ML estimates for known or invented materials

crystal; symmetry; functional; shear modulus μ [GPa]
Mn3Al3GaB2Te12; P213; ML-r²SCAN+rVV10; 18.5
TaNi4Zn5; #123; ML-r²SCAN; 63
Pt5AgAu3In; C2/m; ML-r²SCAN; 43.9
MgHf2Co2; #127; ML-r²SCAN; 48.8